Estimated by a model fitted to DFT

{"compound": "MgO", "space_group": "Fm-3m", "system": "Al_Mg-P_O pair", "method": "estimated HSE06", "remark": "shallow levels aren't counted", "+2/+1 level relative to the VBM [eV]": 1.74}